ML estimates for possibly hypothetical materials (not simulated directly)

Calculations on non-crystalline K0.94Si0.06OxNy (N/(N+O) = 0.48) with ML-r²SCAN+rVV10 (remark: a learned potential made the glass) yield a ρ of 3.00 g/cm3. Calculations on PtIn2 on SiGe(110) with ML-r2SCAN yield an interfacial energy of 0.83 J/m². Calculations on a (113)-oriented TiV5Sb2 surface (space group P-4m2, tetragonal) with ML-r2SCAN yield a work function φ of 3.96 eV. With ML-DD-RSH-CAM, we obtain for a F-site vacancy in LiHo3Ge2O8F2 (space group C2/c, monoclinic) (remark: further charges may be stable; 4f levels left out) an ε(0/-) − Ev of 7.37 eV.